Properties predicted by machine learning for possibly hypothetical materials (not simulated directly):

Ba4Cs5O16Y4 [Cmmm] was studied in ML-r2SCAN+rVV10, where its magnetic moment per atom equals 0.048 μB per atom.
Bi6Po2S3Te4 [P-3m1] was studied in ML-r2SCAN+D4, where its magnetic moment per atom equals 0.000 μB per atom.